Surrogate-model predictions

Task: estimate the ML-estimated r2SCAN+rVV10 result for the anti-ThCr2Si2-type Gd2BiO2(001)/hexagonal CrSb(10-10) interface.
Answer: work of separation 1.8 J/m²

Task: estimate the ML-estimated r2SCAN+rVV10 result for the cubic FeNi3(111)/rhombohedral Ti8C5(01-12) interface.
Answer: work of separation 3.9 J/m²

Q: What does ML-estimated r2SCAN+rVV10 give for the tetragonal TiAl(101)/cubic Ca(100) interface?
A: The work of separation is 1.8 J/m².

Q: What does ML-estimated r2SCAN+rVV10 give for P21 HfZrO4(102) [ferroelectric hafnia (210)] on Pna21 MgGeN2(010)?
A: The work of separation is 1.9 J/m².

Q: What does ML-estimated r2SCAN+rVV10 give for P4/mbm V3B2(100) on P4/mmm BaNb4O6(001)?
A: The work of separation is 3 J/m².

Task: estimate the ML-estimated r2SCAN+rVV10 result for Fm-3m NaBr(100) on I-42m Ag2BaGeS4(110).
Answer: work of separation 0.4 J/m²

Q: What does ML-estimated r2SCAN+rVV10 give for the antifluorite Rh2P(100)/trigonal TiTe2(0001) interface?
A: The work of separation is 2 J/m².

Task: estimate the ML-estimated r2SCAN+rVV10 result for the hexagonal CuS(0001)/tetragonal Ca4As2O(001) interface (remark: this method failed a lab check: work of separation).
Answer: work of separation 1.2 J/m²

Q: What does ML-estimated r2SCAN+rVV10 give for the cubic PtSn2(110)/rock-salt HoS(100) interface?
A: The work of separation is 1.3 J/m².

Task: estimate the ML-estimated r2SCAN+rVV10 result for the cubic TiC(100)/tetragonal AgGaSe2(101) interface (remark: this method failed a lab check: work of separation).
Answer: work of separation 0.9 J/m²

Q: What does ML-estimated r2SCAN+rVV10 give for the orthorhombic Ir2Si(001)/cubic MgAu(111) interface?
A: The work of separation is 3.1 J/m².

Task: estimate the ML-estimated r2SCAN+rVV10 result for the tetragonal WSi2(110)/cubic ZrRu(100) interface.
Answer: work of separation 4.8 J/m²

Task: estimate the ML-estimated r2SCAN+rVV10 result for the orthorhombic Y3TaO7(100)/monoclinic Zn3Mo2O9(001) interface.
Answer: work of separation 1.1 J/m²

Q: What does ML-estimated r2SCAN+rVV10 give for the orthorhombic V3B4(112)/hexagonal SrAgP(10-10) interface (remark: this method failed a lab check: work of separation)?
A: The work of separation is 1 J/m².

Task: estimate the ML-estimated r2SCAN+rVV10 result for Pm-3m YPd3(111) on Fd-3m Si(111) (remark: this method failed a lab check: work of separation).
Answer: work of separation 3 J/m²

Task: estimate the ML-estimated r2SCAN+rVV10 result for the cubic NiAl(110)/orthorhombic ZrGeTe4(010) interface (remark: this method failed a lab check: work of separation).
Answer: work of separation 0.6 J/m²